Values estimated by a neural network for possibly hypothetical materials

ML-r2SCAN+rVV10 run on Li₃PO₄(110) (lithiophosphate type) with a Hf(0001) overlayer (remark: this method failed a lab check) finished: work of separation = 0.9 J/m²